Surrogate-model predictions

## alpha-Al₂O₃ in R3̄c, Lu-Te pair (Lu_Al–Te_O)
ML-HSE06 results
remark: shallow levels aren't counted
(1+/2+) charge transition level above the VBM: 1.87 eV

## tetragonal SrTiO3 in I4/mcm, La on Sr's site next to Si on O's site
ML-HSE06 results
remark: shallow levels aren't counted
(1−/0) charge transition level above the VBM: 2.76 eV

## m-ZrO₂, Mg-Mo pair (Mg_Zr–Mo_Zr)
ML-predicted HSE06 results
remark: shallow levels aren't counted
(1−/0) charge transition level above the VBM: 3.18 eV

## MgO in Fm3̄m, Ge-N pair (Ge_Mg–N_O)
surrogate HSE06 results
remark: shallow levels aren't counted
(1−/1+) charge transition level above the VBM: 5.03 eV

## hexagonal GaN, La-vacancy pair (La_Ga–V_N)
ML-estimated HSE06 results
remark: shallow levels aren't counted
(1+/2+) charge transition level above the VBM: 0.65 eV

## α-quartz SiO₂, Be-F pair (Be_Si–F_O)
estimated HSE06 results
remark: shallow levels aren't counted
(0/1+) charge transition level above the VBM: 0.77 eV

## HfZrO4 in Pc, Cd on Zr's site next to Y on Zr's site, an ordered alloy
ML-HSE06 results
remark: shallow levels aren't counted
(0/1+) charge transition level above the VBM: 0.52 eV

## m-HfO₂, Al-Cr pair (Al_Hf–Crᵢ)
ML-HSE06 results
remark: shallow levels aren't counted
(1+/2+) charge transition level above the VBM: 2.52 eV

## beta-Ga₂O₃, Sn-Cu pair (Sn_Ga–Cuᵢ)
surrogate HSE06 results
remark: shallow levels aren't counted
(2+/3+) charge transition level above the VBM: 1.44 eV

## ZnTe in F4̄3m, In-Te pair (In_Zn–Teᵢ)
ML-HSE06 results
remark: shallow levels aren't counted
(0/1+) charge transition level above the VBM: 2.23 eV

## 4H-SiC, Sb-Sc pair (Sb_C–Sc_Si)
ML-HSE06 results
remark: shallow levels aren't counted
(2+/3+) charge transition level above the VBM: 0.02 eV

## cubic diamond (C), P-K pair (P_C–Kᵢ)
ML-HSE06 results
remark: shallow levels aren't counted
(1−/0) charge transition level above the VBM: 4.98 eV

## zinc-blende GaAs, As-Li pair (As_Ga–Liᵢ)
ML-predicted HSE06 results
remark: shallow levels aren't counted
(1+/2+) charge transition level above the VBM: 0.24 eV

## zircon (ZrSiO₄), Ge-Na pair (Ge_Zr–Na_Zr)
ML-HSE06 results
remark: shallow levels aren't counted
(3−/1−) charge transition level above the VBM: 1.77 eV

## cubic Y₂O₃, P-W pair (P_Y–W_Y)
estimated HSE06 results
remark: shallow levels aren't counted
(3−/2−) charge transition level above the VBM: 5.21 eV

## beta-Si₃N₄ in P6₃/m, Hf-Na pair (Hf_Si–Na_Si)
estimated HSE06 results
remark: shallow levels aren't counted
(0/1+) charge transition level above the VBM: 0.44 eV

## wurtzite BeO in P6₃mc, B-Nb pair (B_Be–Nb_Be)
surrogate HSE06 results
remark: shallow levels aren't counted
(1−/0) charge transition level above the VBM: 7.29 eV

## CaF₂ in Fm3̄m, Mo-Cl pair (Mo_Ca–Clᵢ)
surrogate HSE06 results
remark: shallow levels aren't counted
(1−/0) charge transition level above the VBM: 6.76 eV

## wurtzite AlN in P6₃mc, Si-Zn pair (Si_Al–Zn_Al)
estimated HSE06 results
remark: shallow levels aren't counted
(0/1+) charge transition level above the VBM: 0.41 eV

## rutile GeO2 in P42/mnm, K on Ge's site next to N on O's site
ML-estimated HSE06 results
remark: shallow levels aren't counted
(3−/1−) charge transition level above the VBM: 2.18 eV

## HfSiO₄ in I4₁/amd, P-F pair (P_Si–Fᵢ)
estimated HSE06 results
remark: shallow levels aren't counted
(4−/2−) charge transition level above the VBM: 6.86 eV

## 2H-WS2 in P63/mmc, F on S's site next to interstitial H
ML-predicted HSE06 results
remark: shallow levels aren't counted
(0/2+) charge transition level above the VBM: 0.16 eV

## Si2N2O in Cmc21, vacancy of O next to interstitial H
ML-predicted HSE06 results
remark: shallow levels aren't counted
(1−/0) charge transition level above the VBM: 4.08 eV

## diamond cubic Si in Fd3̄m, Co-Co pair (Coᵢ–Coᵢ)
estimated HSE06 results
remark: shallow levels aren't counted
(1+/2+) charge transition level above the VBM: 0.64 eV